# Approximate values from a learned model for materials that may not exist

monoclinic Y$_2$TeSeBr$_2$ in Pm was studied in ML-r2SCAN+rVV10, where its effective mass of electrons equals 0.86 m₀. Within ML-DFT (r2SCAN), BiAlPt₂Hf₂ in I4̄2d is found to have an effective mass of electrons of 0.67 m₀. Within ML-DFT (r2SCAN), orthorhombic Mg$_7$P$_{10}$ in Fdd2 is found to have an effective mass of electrons of 0.55 m₀. Within ML-r2SCAN+rVV10, monoclinic Na$_2$ThPu$_2$S$_6$ in C2/m is found to have an effective mass of electrons of 13.5 m₀. Within ML-r2SCAN+rVV10, PbH2SBr2 in Cmc21 is found to have an effective mass of electrons of 0.60 m₀. In(BF4)3 in P63/m was studied in ML-DFT (r2SCAN), where its effective mass of electrons equals 1.03 m₀. orthorhombic CsPO$_2$F$_2$ in Pnma was studied in ML-DFT (r2SCAN), where its effective mass of electrons equals 0.53 m₀. Within ML-DFT (r2SCAN), monoclinic Li$_2$Tl$_2$PtO$_6$ in C2/m is found to have an effective mass of electrons of 0.51 m₀. tetragonal TlFeInF$_6$ in P4$_2$nm was studied in ML-r2SCAN+U, where its effective mass of electrons equals 0.65 m₀. Within ML-r2SCAN+rVV10, trigonal Sr$_2$Bi$_2$S$_5$ in P-3m1 is found to have an effective mass of electrons of 0.37 m₀. Zn4ScAlO7 in P63/mmc was studied in ML-DFT (r2SCAN), where its effective mass of electrons equals 0.35 m₀. Within ML-r2SCAN+rVV10, monoclinic RbBr$_4$ in C2/m is found to have an effective mass of electrons of 1.31 m₀. SrCrO4 in I41/amd was studied in ML-HSE06 with spin-orbit coupling where it matters, over all directions, where its effective mass of electrons equals 1.47 m₀. monoclinic B$_{14}$H$_{15}$NO$_3$W in P2$_1$ was studied in ML-r2SCAN+rVV10, where its effective mass of electrons equals 6.6 m₀. hexagonal RaHo$_2$Th(OH)$_{12}$ in P-6 was studied in ML-DFT (r2SCAN), where its effective mass of electrons equals 0.57 m₀. Bi2MgPdO6 in R3 was studied in ML-r2SCAN+U, where its effective mass of electrons equals 0.77 m₀. Within ML-DFT (r2SCAN), orthorhombic KAgO$_2$ in Pmmm is found to have an effective mass of electrons of 0.77 m₀. monoclinic C$_4$H$_9$ClN$_2$ in C2/c was studied in ML-r2SCAN+rVV10, where its effective mass of electrons equals 3.3 m₀. monoclinic Sn$_2$CdCl$_6$ in P2$_1$/c was studied in ML-r2SCAN+U+rVV10, where its effective mass of electrons equals 1.31 m₀. Cu2Cd3P10 in R3m was studied in ML-r2SCAN+rVV10, where its effective mass of electrons equals 0.30 m₀. Within ML-r2SCAN+rVV10, tetragonal Tl$_2$GeI$_2$Br$_2$ in I4/mmm is found to have an effective mass of electrons of 0.243 m₀. Within ML-DFT (r2SCAN), trigonal Si$_{16}$SnGe$_6$ in P3$_2$21 is found to have an effective mass of electrons of 0.36 m₀. Within ML-DFT (r2SCAN), orthorhombic B$_2$OsS$_5$ in Pnma is found to have an effective mass of electrons of 1.05 m₀. Within ML-r2SCAN+rVV10, orthorhombic C$_6$H$_{16}$GaFO in Pmc2$_1$ is found to have an effective mass of electrons of 1.20 m₀.